Approximate values from a learned model for known or invented materials (not first-principles results)

formula & symmetry & case & functional & remark & result \\
\hline
ilesite (MnSO4·4H2O) & - & - & ML-HSE & - & predicted band gap 5.59 eV \\
KTaO3/SrHf0.75Zr0.25O3 heterojunction grown on PbZr0.75Ti0.25O3(001) & - & - & an ML model of a dielectric-dependent hybrid+SOC & this method failed a lab check & hole barrier from the first layer into the second 0.45 eV \\
non-crystalline C31H24Si45 (1.795 g/cm3) & - & - & ML-r²SCAN & a learned potential made the glass & static dielectric constant 7.38 \\
ZnGeF6 & No. 163 & for T = 300 K & ML-r2SCAN+U & - & isotopically pure lattice thermal conductivity 4.9 W/(m K) \\
Ni6TiO8 & No. 212 & (221) facet & ML-r²SCAN & - & ionization energy 5.07 eV \\
BaSrPdAl & No. 160 & Al_Pd–Pd_Al double antisite, charge: 0 & ML-r²SCAN & - & energy to exchange two nearby atoms 0.57 eV \\
Ge5Si2Te8 & P-3m1 & Te migration by the vacancy mechanism, path: the easiest & ML-r2SCAN+rVV10 on a learned potential's paths & - & migration barrier 1.07 eV \\
La4GaTe3 & No. 10 & - & ML-r2SCAN+rVV10 & - & plasma frequency 2.73 eV \\
Ag8Fe2O7 & No. 14 & - & ML-r2SCAN+U and HSE06 & - & static permittivity 11.9 \\
SrTi0.75Sn0.25O3/Ag0.5K0.5NbO3 heterojunction grown on NdScO3(001) & - & - & an ML model of a dielectric-dependent hybrid+SOC & this method failed a lab check & hole barrier from the first layer into the second -0.36 eV \\
BiInWO6 & No. 163 & (11-24) facet & ML-r²SCAN & - & surface energy 0.60 J/m2 \\
Pd4Au3In4 & No. 71 & gold diffusion via vacancies, path: the easiest & ML-r2SCAN on a learned potential's paths & - & migration barrier 0.85 eV \\
SiO2 covered by Pb3Zn & - & - & ML-r²SCAN & a learned potential made the glass & unrelaxed work of separation 0.04 J/m² \\
amorphous Sr56Ge25Sn19 oxynitride with 25% N & - & - & ML-r2SCAN+rVV10 & a learned potential made the glass & Young's modulus 68 GPa \\
Ti2Ir5Ga & No. 123 & - & ML-r²SCAN & - & bulk modulus 282 GPa \\
Sn3Tc on amorphous Al2O3 & - & - & ML-r²SCAN & a learned potential made the glass & unrelaxed work of separation 0.37 J/m² \\
Zr3Sb2Se & No. 164 & (01-11) facet & ML-r²SCAN & - & adsorption energy of H by r2SCAN -0.43 eV \\
Ba3SiO & No. 74 & barium interstitial migration, ion charge: 2, path: the easiest & ML-r2SCAN on a learned potential's paths & - & migration barrier 0.06 eV \\
ZrO2 covered by Nb3Sn & - & - & ML-r²SCAN & a learned potential made the glass & unrelaxed work of separation 1.59 J/m² \\
MgBe2AlP3 & No. 173 & - & ML-r²SCAN & - & energy of formation -0.51 eV/atom \\
CaLu2S2O2 & No. 57 & - & ML-r²SCAN & - & predicted band gap 2.89 eV \\
Ir (111)–orthorhombic perovskite-structured YAlO3 (001) interface & - & - & ML-r2SCAN+rVV10 with HSE06 band edges & - & electron barrier 3.99 eV \\
ordered Hf0.5Ti0.5O2 & No. 13 & vanadium atom occupying a titanium lattice site & ML-DD-RSH-CAM & further charges may be stable & transition level above valence band (+1/0) 2.13 eV \\
GaSb/Hg0.3125Cd0.6875S on Zn0.0625Cd0.9375S(001) & - & - & ML-HSE06+SOC & this method failed a lab check & electron barrier from the first layer into the second -1.00 eV \\